However they are worded, all statements below give machine-learned estimates of the named method's results, not calculations or measurements. Some random noise has been added.

The relaxed separation work (lower of the values for leaving the impurity on the film or on the substrate) for a film of Ru(0001) on TiO2(110) (rutile type) with an amount of S equivalent to 0.17 ML at the interface (remark: not checked against measurements), according to estimated r2SCAN meta-GGA, is about 0.01 J/m2.
Note that the estimated r2SCAN meta-GGA impurity-modified work of separation for a film of Au(001) on V-terminated aluminium diboride-structured VB2(0001) with 2.2e14 atoms/cm² of C at the interface (remark: not checked against measurements) is about 3.10 J/m2.
Based on estimated r2SCAN meta-GGA, the work of separation (relaxed, with the impurity staying on whichever surface gives the lower energy) for the Sn(100)/scheelite-structured HfGeO4(001) junction incorporating Cl at 10.6 atoms per nm² (remark: not checked against measurements) is estimated at 0.1 J/m2.
Estimated r2SCAN meta-GGA predicts the relaxed film-substrate work of separation for a layer of Pt(001) on a substrate of O-terminated delafossite-structured PdCoO2(0001) with 1 ML of S sandwiched between them (remark: not checked against measurements) to be 0.1 J/m2.
The estimated r2SCAN meta-GGA prediction for the separation energy per unit area (after relaxation, impurity kept on the side that minimizes the energy) of an overlayer of CuAu(101) on TiSi2(010) (C49 type) with S at 0.15 monolayer coverage at the buried interface (remark: not checked against measurements) is about 1.2 J/m2.
We report the estimated r²SCAN+rVV10 relaxed work of adhesion for Ag(001) bonded to cubic perovskite-structured SrMoO3(110) with 9.8 atoms/nm² of B in between (remark: this method has passed no lab check, and failed one on pairs that react) as 2.0 J/m2.
Evaluating the impurity-modified work of separation for a film of Ag(111) on ZrO2(-111) (baddeleyite type) with 1.3e15 atoms/cm² of F at the interface (remark: this method failed a lab check: a work of adhesion's change between two substrates) with estimated r²SCAN+rVV10 gives 1.09 J/m2.
What does estimated r2SCAN meta-GGA give for the relaxed adhesion energy (work per area to split the interface, minimized over which surface keeps the impurity) of La(111) deposited over 5.8 atoms/nm² of H on rock salt-structured HfC(001) (remark: not checked against measurements)? about 1.9 J/m2.
